Machine-learning estimates, not calculations

monoclinic hafnia, tungsten dopant on a hafnium site adjacent to a tantalum dopant on a hafnium site / ML-HSE06 (remark: shallow levels aren't counted) / double donor level (+/2+) above Ev: 3.28 eV
α-quartz silicon dioxide in P3_221, #154, potassium interstitial adjacent to a phosphorus dopant on a silicon site / ML-HSE06 (remark: shallow levels aren't counted) / transition level (2−/0) below Ec: 0.37 eV
4H-silicon carbide in P6_3mc, #186, potassium dopant on a silicon site adjacent to a boron dopant on a silicon site / surrogate HSE06 (remark: shallow levels aren't counted) / transition level (4−/3−) below Ec: 0.26 eV
theta-aluminum oxide in C2/m, #12, nickel dopant on an aluminum site adjacent to a lithium dopant on an aluminum site / ML-predicted HSE06 (remark: shallow levels aren't counted) / donor level (0/+) above Ev: 0.6 eV
monoclinic gallium(III) oxide, native gallium interstitial adjacent to a tin dopant on a gallium site / ML-estimated HSE06 (remark: shallow levels aren't counted) / transition level (2+/4+) above Ev: 3.1 eV